At the ML-r2SCAN with HSE06 band edges level, the MoIr3/AlAs(001) interface (remark: this method failed a lab check) shows an E_c − E_F at the interface of 0.90 eV.

According to ML-r2SCAN, the (100) surface of monoclinic MnCu5Au6 (space group P2/m) has an electron work function of 4.78 eV.